{"formula": "PuH2F6", "sg": "C2/c, no. 15", "xc": "ML-r2SCAN+rVV10", "energy separation to the next conduction band of the same spin [eV]": 0.02}
{"formula": "Sc5AlZn5Si6Pd", "sg": "Amm2, no. 38", "xc": "ML-r2SCAN", "elastic stiffness C13 [GPa]": 63}
{"formula": "Cu2GeGa", "sg": "P6_3/mmc, no. 194", "xc": "ML-r2SCAN", "spectral reflectance R(λ) at 650 nm [%]": 75.8}
{"formula": "Ra2Si5N8", "sg": "Pmn2_1, no. 31", "case": "Pb_i", "xc": "ML-r2SCAN, against HSE06's band edges", "energy separation between the deepest defect level and the nearest band edge [eV]": 1.47}